Calculated results with some random noise added

| Compound | Symmetry | System | Functional | Remark | Result |
|---|---|---|---|---|---|
| HfO2 | Pca21 | C_O substitution next to zirconium at a hafnium site | approximate HSE06 | - | pair binding energy for a Fermi level at the conduction band's bottom -0.59 eV |
| hafnon (HfSiO4) | - | Si vacancy adjacent to Ti substituting for Hf | approximate HSE06 | Ti_Hf–v_Si can rearrange into a lower defect; v_Si can rearrange into a lower defect | association energy for Ti_Hf(0) + v_Si(-1) → Ti_Hf–v_Si(-1) 0.52 eV |
| diamond cubic Si | - | Zn on Si's site next to interstitial Cr | approximate HSE06 | - | binding energy (positive if they attract) (Zn_Si(0) + Cr_i(+1) → Zn_Si–Cr_i(+1)) 1.31 eV |
| monoclinic ZrO2 | - | nearest-neighbour configuration of the F_O substitutional defect and a vacant O site | approximate HSE06 | - | binding energy (positive if they attract) (F_O(+1) + v_O(+2) → F_O–v_O(+3)) -0.22 eV |